Properties of NiCu4Sb
ML-estimated Debye temperature: 304 K

Keep in mind that the ML-estimated C12 of SrAs2O6 [Pa-3, no. 205] is 100 GPa.

Just to confirm, the room-temperature ML-estimated volume per atom of K3Zr4Cs2F23 is 16.9 Å³/atom.

Take the ML-estimated heat of formation of AlCMo to be -0.35 eV/atom.

The ML-estimated refractive index n of LiMnWO6 is 2.4 (room temperature).

Summary
AgBr0.85I0.15
ML-estimated band gap: 2.35 electron-volts

Furthermore, ErNbO4 exhibits an ML-estimated band gap of 5.47 eV.

Sample: La0.8645Te0.0455Pd4Sb11.97. Known ML-estimated Debye temperature: 200 kelvins.